Estimated by a model fitted to DFT

compound & functional & remark & result \\
\hline
Pm-3n V3Sb(110) on R-3m B(11-20) & ML-estimated r2SCAN+rVV10 & this method failed a lab check: work of separation & work per unit area to separate the interface into two free surfaces 5.22 J/m^2 \\
film of orthorhombic PdGe(111) on hexagonal Pt$_{2}$Si$_{3}$(0001) & ML-estimated r2SCAN+rVV10 & - & work per unit area to separate the interface into two free surfaces 2.43 J/m^2 \\
film of rock-salt NiO(100) on tetragonal GeO$_{2}$(101) & ML-estimated r2SCAN+rVV10 & - & work per unit area to separate the interface into two free surfaces 0.78 J/m^2 \\
P63/mmc RhTe(10-10) on F-43m InP(110) & ML-estimated r2SCAN+rVV10 & this method failed a lab check: work of separation & work per unit area to separate the interface into two free surfaces 1.29 J/m^2 \\
film of hexagonal Co(10-10) on hexagonal CaAgAs(0001) & ML-estimated r2SCAN+rVV10 & this method failed a lab check: work of separation & work per unit area to separate the interface into two free surfaces 1.34 J/m^2 \\
film of rhombohedral Ti$_{5}$Al$_{2}$C$_{3}$(0001) on cubic TiN(100) & ML-estimated r2SCAN+rVV10 & - & work per unit area to separate the interface into two free surfaces 3 J/m^2 \\
film of fluorite-type NiSi$_{2}$(110) on cubic SiC$_{2}$N$_{4}$(110) & ML-estimated r2SCAN+rVV10 & this method failed a lab check: work of separation & work per unit area to separate the interface into two free surfaces 0.55 J/m^2 \\
film of cubic LaRh$_{2}$(110) on cubic ZnS(110) & ML-estimated r2SCAN+rVV10 & this method failed a lab check: work of separation & work per unit area to separate the interface into two free surfaces 1.75 J/m^2 \\
C54-structured TiSi$_{2}$(010) with an Al(111) overlayer & ML-estimated r2SCAN+rVV10 & this method has passed no lab check, and failed one on pairs that react & reversible work per unit area to separate the interface into two free surfaces 2.33 J/m^2 \\
film of α-MoGe$_{2}$(001) on cubic ScAuSn(110) & ML-estimated r2SCAN+rVV10 & this method failed a lab check: work of separation & work per unit area to separate the interface into two free surfaces 2.72 J/m^2 \\
Pm-3n V3Ge(100) on I4/mmm In(001) & ML-estimated r2SCAN+rVV10 & - & work per unit area to separate the interface into two free surfaces 2.37 J/m^2 \\
Pnma PtSi(101) on Fm-3m Co2MnSi(110) & ML-estimated r2SCAN+rVV10 & - & work per unit area to separate the interface into two free surfaces 3.34 J/m^2 \\
film of rutile RuO$_{2}$(100) on orthorhombic BaAg$_{2}$(011) & ML-estimated r2SCAN+rVV10 & - & work per unit area to separate the interface into two free surfaces 2.05 J/m^2 \\
Fm-3m HoTe(100) on Cmcm CaTi2O4(010) & ML-estimated r2SCAN+rVV10 & - & work per unit area to separate the interface into two free surfaces 1.5 J/m^2 \\
film of tetragonal Dy$_{2}$O$_{2}$Te(101) on orthorhombic ThSe$_{2}$(001) & ML-estimated r2SCAN+rVV10 & - & work per unit area to separate the interface into two free surfaces 0.96 J/m^2 \\
film of monoclinic MoO$_{2}$(100) on orthorhombic AuSn$_{4}$(001) & ML-estimated r2SCAN+rVV10 & - & work per unit area to separate the interface into two free surfaces 0.75 J/m^2 \\
film of anti-ThCr2Si2-type La$_{2}$BiO$_{2}$(101) on tetragonal Hf$_{3}$Si$_{2}$(111) & ML-estimated r2SCAN+rVV10 & - & work per unit area to separate the interface into two free surfaces 2.12 J/m^2 \\
P6/mmm FeSn(20-21) on Fm-3m LiBr(110) & ML-estimated r2SCAN+rVV10 & this method failed a lab check: work of separation & work per unit area to separate the interface into two free surfaces 0.37 J/m^2 \\
film of cubic ZnS(110) on monoclinic Ga$_{4}$GeO$_{8}$(20-1) & ML-estimated r2SCAN+rVV10 & - & work per unit area to separate the interface into two free surfaces 0.31 J/m^2 \\
film of tetragonal TiAl(110) on cubic LaRu$_{2}$(100) & ML-estimated r2SCAN+rVV10 & - & work per unit area to separate the interface into two free surfaces 3.61 J/m^2 \\
LaB$_{6}$(111) with a Cu(001) overlayer & ML-estimated r2SCAN+rVV10 & this method has passed no lab check, and failed one on pairs that react & reversible work per unit area to separate the interface into two free surfaces 2.15 J/m^2 \\
film of hexagonal Mg(10-11) on tetragonal CuGaS$_{2}$(101) & ML-estimated r2SCAN+rVV10 & this method failed a lab check: work of separation & work per unit area to separate the interface into two free surfaces 1.3 J/m^2 \\
film of hexagonal Tm(10-10) on B2 HoRh(110) & ML-estimated r2SCAN+rVV10 & - & work per unit area to separate the interface into two free surfaces 2.64 J/m^2 \\
film of orthorhombic YGe(010) on monoclinic Y$_{2}$Si$_{2}$O$_{7}$(110) & ML-estimated r2SCAN+rVV10 & this method failed a lab check: work of separation & work per unit area to separate the interface into two free surfaces 1.16 J/m^2 \\